Estimated by a model fitted to DFT

Crystal  Symmetry  Case  Functional  Result
hafnium oxide (HfO2)  Pca21  (La_Hf–Se_O) defect complex  ML-predicted HSE06  complex binding energy for La_Hf⁻ + Se_O⁴⁺ → (La_Hf-Se_O)³⁺ (energy released on pairing) 1.23 eV
HfZrO4  Pc  Fe on Hf's site next to Ge on Zr's site, an ordered alloy  ML-predicted HSE06  complex binding energy for Fe_Hf⁺ + Ge_Zr⁰ → (Fe_Hf-Ge_Zr)⁺ (energy released on pairing) 0.25 eV
quartz (silica)  P3221  (I_O–O_i) defect complex  surrogate HSE06  complex binding energy for I_O⁺ + O_i⁰ → (I_O-O_i)⁺ (energy released on pairing) 2.3 eV
baddeleyite (zirconia)  -  (V_O–Ni_i) defect complex  ML-HSE06  complex binding energy for V_O⁺ + Ni_i⁰ → (V_O-Ni_i)⁺ (energy released on pairing) 0.89 eV
B4 zinc oxide  -  (Al_Zn–O_Zn) defect complex  ML-HSE06  complex binding energy for Al_Zn⁺ + O_Zn²⁻ → (Al_Zn-O_Zn)⁻ (energy released on pairing) 1.47 eV
alpha-alumina  -  (N_O–Cl_i) defect complex  ML-HSE06  complex binding energy for N_O³⁺ + Cl_i⁺ → (N_O-Cl_i)⁴⁺ (energy released on pairing) 0.45 eV
4H-silicon carbide  -  (Cl_i–O_i) defect complex  ML-HSE06  complex binding energy for Cl_i⁺ + O_i⁰ → (Cl_i-O_i)⁺ (energy released on pairing) 1.21 eV
wurtzite gallium nitride  P63mc  (W_Ga–Be_i) defect complex  surrogate HSE06  complex binding energy for W_Ga⁰ + Be_i²⁺ → (W_Ga-Be_i)²⁺ (energy released on pairing) 0.55 eV